Estimates, from a fitted model

Columns: ML-estimated formation enthalpy [eV/at.]; ML-estimated melting point [kelvin]; ML-estimated Debye temperature [K]; ML-estimated shear modulus [GPa]
Be2Si3 is 0.02 1200 705 70
Pb5SF8 is -2.12 900 176 17.3
Sr5Te2Se5S4 is -1.46 1200 223 19.8
Na3MgH5 is -0.28 790 543 21.8
YAu2 is -0.81 1800 234 46.0
SrLiN is -0.60 1300 372 30.9
Cr6Ge6Sm is -0.26 1500 459 81
Eu3ScO6 is -3.60 2400 400 64